{"formula": "Ti3Sn4P2S18", "sg": "C2, No. 5", "xc": "ML-r2SCAN+rVV10", "effective mass of electrons [m₀]": 2.9}